Approximate values: calculated results with some random noise added.

Using approximate r2SCAN, we find that the binding energy Eb for F_O⁺¹ + La_Zr⁻¹ -> (F_O–La_Zr)⁰ (energy cost of separating the pair) for a defect pair of O-site F and Zr-site La in monoclinic ZrO₂ (P2₁/c) is about 0.53 eV.
Method: approximate r2SCAN; property: total energy with the impurity replacing Si in the first atomic layer of Si₀.₅Ge₀.₅ minus that with it at the main interface site; structure: Sb_Ge or Sb_Si at the Si₀.₅Ge₀.₅/Ge(001) heterointerface (1.55×10¹⁴ per cm²) (remark: the alloy is an ordered stand-in); value: 0.08 eV.
Approximate r2SCAN | vacancy-mediated vanadium diffusion on the Ti sublattice in TiSi₂ (Fddd, C54) | upper limit of the migration energy for three-dimensional diffusion | 4.1 eV
[approximate r2SCAN+rVV10 with HSE06 band edges] The barrier height for electrons going from ZrNBr to SnSe₂ for tin diselenide/zirconium nitride bromide bilayer is -0.66 eV.
For Al for Si in plane 5 (site 1, with 1 Ge and 3 Si as neighbours) at a contact of amorphous Ti0.33(Si,Ge)0.67 on Si0.5Ge0.5, sample 4, approximate HSE06 with spin–orbit coupling gives the change in electron Schottky barrier height as 0.98 eV.
What does approximate HSE06 give for the transition level ε(−2/0) measured from the VBM of a defect pair of Zr-site Y and Zr-site Y in baddeleyite (ZrO₂)? 1.0 eV.
Approximate r2SCAN+rVV10 with HSE06 band edges barrier height for holes going from BiTeCl to HfNBr for hafnium nitride bromide/bismuth tellurochloride bilayer (remark: this method failed a lab check: barrier for holes): 0.11 eV.
The approximate HSE06 with spin–orbit coupling prediction for the barrier height for electrons going from GaP₀.₁₂₅Sb₀.₈₇₅ to InP of the GaP₀.₁₂₅Sb₀.₈₇₅/indium phosphide heterojunction grown on InP(001) is about -0.40 eV.
The approximate HSE06 with spin–orbit coupling barrier height for holes going from AlSb to InAs₀.₉₃₇₅Sb₀.₀₆₂₅ for AlSb/InAs0.9375Sb0.0625 on GaSb(001) is about 0.01 eV.
At the approximate r2SCAN+rVV10 with HSE06 band edges level, the barrier height for electrons going from WTeSe to BN for boron nitride/WTeSe bilayer is about 2.55 eV.
Evaluating the work of separation with slabs frozen at the interface geometry for crystalline MoNbC2 on amorphous HfO2 (remark: a learned potential made the glass) with approximate r2SCAN gives about 1.2 J m⁻².
With approximate r2SCAN, the transition level ε(+3/+5) measured from the VBM for C on N's site next to Li on Ga's site in wurtzite GaN (P63mc) (remark: C_N–Li_Ga(+5) can rearrange into a lower defect; C_N–Li_Ga(+5) may not be converged; C_N–Li_Ga(+3) can rearrange into a lower defect; C_N–Li_Ga can rearrange into a lower defect) is about -0.48 eV.
With exchange and correlation described by approximate HSE06, the energy of the highest-lying transition state in which the impurity atom moves for diffusion of the Fe_B-V_B complex in BAs (F4̄3m, zinc-blende, q=-3, unpaired electrons: 1) (remark: If the spin changes on the way, to 3 unpaired electrons, the barrier in r2SCAN could be as low as 2.51 eV; In HSE06 the form with 3 unpaired electrons is 0.38 eV lower, and its own barrier is 2.86 eV; In r2SCAN, in the smaller cell, this record's own spin lies at only 2.30 eV at the highest saddle of the path with 3 unpaired electrons) is about 1.3 eV.
